Machine-learning estimates, not calculations

{"formula": "rhombohedral Zr3O(10-11)/hexagonal CdSe(11-20) interface", "xc": "estimated r2SCAN+rVV10", "remark": "this method failed a lab check: work of separation", "separation work [J/m2]": 2}
{"formula": "ferroelectric orthorhombic HfO2(110)/cubic KMgF3(100) interface", "xc": "estimated r2SCAN+rVV10", "separation work [J/m2]": 1.3}
{"formula": "Pm-3m ScPt(110) on F-43m YNiBi(110)", "xc": "estimated r2SCAN+rVV10", "remark": "this method failed a lab check: work of separation", "separation work [J/m2]": 2.2}
{"formula": "Pm-3m ThTe(111) on Pm-3m TmIn3(100)", "xc": "estimated r2SCAN+rVV10", "separation work [J/m2]": 2}
{"formula": "B2 ErMg(111)/β-Ta2N(0001) interface", "xc": "estimated r2SCAN+rVV10", "separation work [J/m2]": 3.9}
{"formula": "orthorhombic Pt2Ge3(100)/orthorhombic MgSiN2(100) interface", "xc": "estimated r2SCAN+rVV10", "remark": "this method failed a lab check: work of separation", "separation work [J/m2]": 1.9}
{"formula": "cubic YPt3(110)/orthorhombic YGe3(010) interface", "xc": "estimated r2SCAN+rVV10", "separation work [J/m2]": 4.4}
{"formula": "cubic NbC(100)/tetragonal ZnSiAs2(100) interface", "xc": "estimated r2SCAN+rVV10", "remark": "this method failed a lab check: work of separation", "separation work [J/m2]": 0.7}
{"formula": "Pm-3m YMg(100) on Pm-3m PaIr3(100)", "xc": "estimated r2SCAN+rVV10", "separation work [J/m2]": 4.3}
{"formula": "B2 TiTc(100)/tetragonal Hf3Ge2(110) interface", "xc": "estimated r2SCAN+rVV10", "separation work [J/m2]": 5.2}
{"formula": "P4/nmm LaCuOSe(102) on Pm-3m BaZrO3(100)", "xc": "estimated r2SCAN+rVV10", "separation work [J/m2]": 1}
{"formula": "Al(001) on ZnGa2O4(001) (spinel structure)", "xc": "estimated r2SCAN+rVV10", "remark": "this method failed a lab check: a work of adhesion's change between two substrates", "ideal work of separation (W_sep) [J/m2]": 1.5}
{"formula": "cubic ZrRh3(110)/hexagonal ZrNi3(10-10) interface", "xc": "estimated r2SCAN+rVV10", "separation work [J/m2]": 4.4}
{"formula": "orthorhombic Ni3B(011)/tetragonal Hf5Te4(110) interface", "xc": "estimated r2SCAN+rVV10", "separation work [J/m2]": 2.5}
{"formula": "cubic LuMg(110)/bcc Mo(110) interface", "xc": "estimated r2SCAN+rVV10", "separation work [J/m2]": 3.5}
{"formula": "cubic LaPt2(111)/hexagonal Tm(0001) interface", "xc": "estimated r2SCAN+rVV10", "separation work [J/m2]": 3.1}
{"formula": "4H SiC(10-10)/δ-ZnCl2(110) interface", "xc": "estimated r2SCAN+rVV10", "separation work [J/m2]": 1.2}
{"formula": "P21/c MoO2(100) on Pm-3m YbPd(110)", "xc": "estimated r2SCAN+rVV10", "separation work [J/m2]": 1.9}
{"formula": "cubic ZrRu(111)/pyrite-type RuTe2(111) interface", "xc": "estimated r2SCAN+rVV10", "remark": "this method failed a lab check: work of separation", "separation work [J/m2]": 3.3}
{"formula": "cubic NbO(110)/cubic BaSnO3(100) interface", "xc": "estimated r2SCAN+rVV10", "remark": "this method failed a lab check: work of separation", "separation work [J/m2]": 2.2}
{"formula": "monoclinic MoO2(10-1)/orthorhombic TlF3(010) interface", "xc": "estimated r2SCAN+rVV10", "remark": "this method failed a lab check: work of separation", "separation work [J/m2]": 1}
{"formula": "Au(001) on top of V-ended V3Si(111) (A15 type)", "xc": "estimated r2SCAN+rVV10", "remark": "this method has passed no lab check, and failed one on pairs that react", "ideal work of separation (W_sep) [J/m2]": 3.6}
{"formula": "hexagonal Cd(10-10)/rhombohedral LaAlO3(10-11) interface", "xc": "estimated r2SCAN+rVV10", "remark": "this method failed a lab check: work of separation", "separation work [J/m2]": 0.7}
{"formula": "Pnma HfSi(210) on Fm-3m ZrN(100)", "xc": "estimated r2SCAN+rVV10", "separation work [J/m2]": 1.7}